# Neural-network predictions

[ML-r²SCAN, from the Fermi surface] Cd1 Cr5 P1 (P4/mmm): average plasma frequency ωp = 2.46 eV
[ML-r2SCAN] a-Si-Mg-O-N (cation ratio Si:Mg = 58:42, N/(N+O) = 0.28) (remark: a learned potential made the glass): DC dielectric constant = 8.0
[ML-SCAN] K2SiO3 (Cmc21): predicted bandgap = 4.59 eV
[ML-r2SCAN] Cu2 O5 Y2(10-1) surface (C2/m): ionization potential = 5.04 eV
[ML-r²SCAN+U] Ni1 O8 Se2 Sr1 (R-3): electron effective mass = 0.51 m₀
[ML-r2SCAN] Cr2 Nb1 Pd9 (P4/mmm): shear elastic modulus = 76 GPa
[ML-r²SCAN with HSE06's shift] a-As–P–Se (65 at.% As, 10 at.% P and 25 at.% Se) (remark: a learned potential made the glass; this method failed a lab check): predicted Tauc gap = 0.99 eV
[ML-r2SCAN] La8 O32 P1 Ta7 (P1): hole effective mass mh* = 7.3 m₀